Approximate values: calculated results with some random noise added.

The energy of segregation to the interface from within GaAs for Si substituting for Al or Ga at the AlAs/GaAs(001) interface (sheet concentration of 1.56×10¹⁴ atoms/cm²), according to approximate HSE06, is 0.01 eV.
At the approximate HSE06 level, the pairing energy ((Mg_C–C_i)[+2] formed from Mg_C[+1] + C_i[+1], isolated defects minus complex) for a magnesium–carbon defect pair (Mg_C–C_i) in diamond (carbon) (remark: Mg_C–C_i(+2) has rearranged away from the named sites) is 7.6 eV.
This section concerns Lu on CdS(0001) (remark: this method failed a lab check: a barrier's change between two contacts on one III–V crystal; this method failed a lab check: a barrier's change between two nitrides or other such compounds on Si or Ge), whose n-SBH in approximate r2SCAN with HSE06 band edges is about -0.27 eV.
The approximate r2SCAN prediction for the three-dimensional diffusion barrier (upper limit) of vacancy-assisted diffusion of substitutional carbon on nitrogen sites in trisilicon tetranitride (Si3N4) (P63/m, β-phase, q=0) (remark: In r2SCAN a form with the empty site further from the guest, or the host further rearranged, lies up to 0.4 eV below the lowest compact form; The program warned of excitonic_instability at the lowest form or on the highest hop, so an electronic state may not be the lowest; At the highest saddle the closed shell isn't the lowest electronic state) is about 5.26 eV.
When InSe/PbI2 bilayer (remark: this method failed a lab check: barrier for holes) is treated with approximate r2SCAN+rVV10 with HSE06 band edges, the VBO (PbI2 − InSe) is -0.7 eV.
Q: What is the approximate HSE06 pairing energy (neutral defects, isolated defects minus complex) for a nitrogen–tantalum defect pair (N_O–Ta_Hf) in hafnium zirconate (HfZrO4) (Pc, ordered mixed crystal)? A: about 3.12 eV.
The short answer is that the approximate HSE06 energy of segregation to the interface from within AlAs for B substituting for Al or Ga at the AlAs/GaAs(001) interface (sheet concentration of 1.56×10¹⁴ atoms/cm²) is -0.20 eV.
